Surrogate-model predictions

monoclinic HfO2, nearest-neighbor pair of interstitial Li and interstitial F by surrogate HSE06 -> fixed-charge binding energy for F_i(-1) + Li_i(-1) → F_i–Li_i(-2) 0.16 eV